Rough figures, taken from calculations and perturbed at random

[approximate r2SCAN] 4H-SiC, Bi_Si bound to a nearest-neighbour Si vacancy carrying total charge -2, unpaired electrons: 1: energy barrier for diffusion (excluding formation) (within the (0 0 1) plane) = 3.54 eV
[approximate HSE] ZnTe (F-43m), vanadium migration by the interstitial mechanism, zinc-blende, charge +2, unpaired electrons: 3 (remark: The search reached its limit of time before it had tried every likely hop, so a lower path is likelier than usual): E_m (3D) = 1.72 eV